| Compound | Space group | Functional | Result |
|---|---|---|---|
| PaV3Zn2Pt2O16 | C2/m, #12 | ML-r2SCAN shifted to the HSE06 gap | onset of direct absorption at 10 per μm 3.7 eV |
| Sc2Au4ZnGe | R-3m, #166 | ML-r2SCAN meta-GGA | Young's modulus 45 GPa |